{"formula": "Sn4Au2ZrHf", "sg": "P4mm, #99", "xc": "ML-r²SCAN", "estimated SOC-corrected band gap [eV]": 0.0}
{"formula": "Ru6TaZr", "sg": "P4/mmm, #123", "xc": "ML-r²SCAN", "universal anisotropy index A^U": 0.7}